Estimates, from a fitted model

For each compound: ML-estimated band gap [eV]; ML-estimated mean atomic volume [Å³]; ML-estimated characteristic Debye temperature [kelvin]; ML-estimated thermal conductivity [W/m·K]; ML-estimated dielectric constant
BiGdO$_8$P$_2$: 5.05, 12.89, 392, 1.9, 15.3
CaIr$_{0.97}$Ge$_{0.03}$O$_3$: 0.34, 11.36, 402, 3.8, 16.0
Sr$_{0.9}$Ba$_{0.1}$O: 5.28, 17.49, 400, 3.4, 16.0
Tl2Cd0.04Hg0.96SiTe4: 0.75, 30.9, 117, 0.37, 30.5
Na$_2$PbS$_4$Sr: 2.35, 24.5, 225, 1.2, 15.5
Rb3MoO4F: 4.60, 20.2, 209, 1.0, 6.9
Ga$_2$Se$_{0.65}$Te$_{2.35}$: 1.23, 29.9, 203, 1.9, 12.0
NiO$_6$PdPt$_2$: 1.43, 11.00, 362, 10, 10.9
P2$_1$/c PtSTe: 0.69, 21.2, 220, 5.0, 23.2
Ba$_{0.85}$Ir$_4$Mo$_{0.24}$As$_{11.76}$: 0.45, 18.90, 304, 4.1, 23.5
Mn$_{0.55}$Zn$_{0.45}$SiN$_2$: 3.75, 10.74, 696, 11, 10.4
P$\bar{1}$ Cd$_3$K$_2$O$_{12}$Se$_4$: 4.65, 16.21, 253, 1.4, 8.4
Nd$_{0.06}$La$_{1.94}$CoTiO$_6$: 1.54, 12.31, 459, 2.3, 28.4
RbAg$_{0.94}$Ti$_{0.06}$C$_2$: 3.40, 26.4, 183, 2.9, 5.9
PtI: 1.10, 26.6, 128, 16, 9.6
Ag2 Cr1 Sc1 Se4: 0.70, 21.3, 195, 0.58, 20.5
RbSbSe6: 1.60, 30.2, 147, 0.57, 13.7
Fd-3m Tm2Ru2O7: 0.65, 11.68, 459, 3.5, 17.3
LaOI$_{0.85}$Cl$_{0.15}$: 4.90, 25.1, 207, 2.6, 13.0
Tl$_{0.8}$K$_{0.2}$I: 2.77, 40.4, 99.8, 0.34, 14.5
Cs2Na0.9Rb0.1CeCl6: 3.76, 33.1, 179, 0.69, 7.0
Mg3Sn(SbSe4)2: 1.24, 25.3, 222, 0.73, 30.3
CuH$_2$MoO$_5$: 2.73, 11.26, 353, 2.3, 8.3
CdAg2SnSe4: 1.05, 27.4, 167, 0.8, 10.8